* LaGaWO6 [P-6c2]: ML-DFT (r2SCAN) predicted band gap 3.2 eV
* CuTeMo3O10 [C2/c]: ML-r²SCANh predicted band gap 1.0 eV